Estimated by a model fitted to DFT

We ran ML-estimated HSE06 on a scandium–iron defect pair (ScHf–FeHf) in baddeleyite-type HfO<sub>2</sub> and found that its binding energy of the complex (Fe<sub>Hf</sub>[0] + Sc<sub>Hf</sub>[1-] → (Fe<sub>Hf</sub>-Sc<sub>Hf</sub>)[1-], positive means attraction) is 0.14 eV. When a molybdenum–aluminum defect pair (MoC–AlC) in 4H-SiC (space group #186) is calculated with ML-estimated HSE06 (remark: shallow levels aren't counted), the (0/1-) thermodynamic transition level above the valence band edge is 2.6 eV. We ran estimated HSE06 on a sodium–cobalt defect pair (Na<sub>i</sub>–Co<sub>i</sub>) in diamond cubic Si (space group #227) and found that its binding energy of the complex (Co<sub>i</sub>[1+] + Na<sub>i</sub>[1+] → (Co<sub>i</sub>-Na<sub>i</sub>)[2+], positive means attraction) is -0.28 eV. We ran surrogate HSE06 on interstitial vanadium paired with an aluminum-on-yttrium substitution in bixbyite Y<sub>2</sub>O<sub>3</sub> and found that its binding energy of the complex (Al<sub>Y</sub>[0] + vanadium<sub>i</sub>[3+] → (Al<sub>Y</sub>-vanadium<sub>i</sub>)[3+], positive means attraction) is 1.21 eV. We ran ML-HSE06 on a sodium–hafnium defect pair (NaGa–HfGa) in β-Ga<sub>2</sub>O<sub>3</sub> and found that its binding energy of the complex (Hf<sub>Ga</sub>[1+] + Na<sub>Ga</sub>[0] → (Hf<sub>Ga</sub>-Na<sub>Ga</sub>)[1+], positive means attraction) is 0.29 eV. When a titanium–scandium defect pair (TiAl–ScAl) in alpha-Al<sub>2</sub>O<sub>3</sub> (space group #167) is calculated with ML-estimated HSE06 (remark: shallow levels aren't counted), the (1+/0) thermodynamic transition level above the valence band edge is 4.07 eV. We ran ML-HSE06 on a titanium–aluminum defect pair (TiMg–AlMg) in rocksalt MgO (remark: shallow levels aren't counted) and found that its (2+/1+) thermodynamic transition level below the conduction band edge is 2.03 eV. When a copper–barium defect pair (CuZr–BaZr) in monoclinic ZrO<sub>2</sub> is calculated with ML-HSE06 (remark: shallow levels aren't counted), the (2-/3-) thermodynamic transition level below the conduction band edge is 3.12 eV. When a sodium–molybdenum defect pair (Na<sub>i</sub>–Mo<sub>Ge</sub>) in alpha-quartz GeO<sub>2</sub> is calculated with estimated HSE06 (remark: shallow levels aren't counted), the (3+/2+) thermodynamic transition level above the valence band edge is 1.98 eV. When a cadmium–calcium defect pair (CdGa–CaGa) in zincblende GaAs (space group #216) is calculated with ML-HSE06, the binding energy of the complex (Ca<sub>Ga</sub>[1-] + Cd<sub>Ga</sub>[1-] + h⁺ → (Ca<sub>Ga</sub>-Cd<sub>Ga</sub>)[1-], positive means attraction) is -0.04 eV. We ran ML-estimated HSE06 on interstitial C next to interstitial Ni in tetragonal SrTiO3 (space group I4/mcm) (remark: shallow levels aren't counted) and found that its (3+/2+) thermodynamic transition level above the valence band edge is 2.25 eV. We ran estimated HSE06 on a zinc–calcium defect pair (ZnIn–CaIn) in c-In<sub>2</sub>O<sub>3</sub> and found that its binding energy of the complex (E<sub>F</sub> at the CBM, positive means attraction) is -0.33 eV.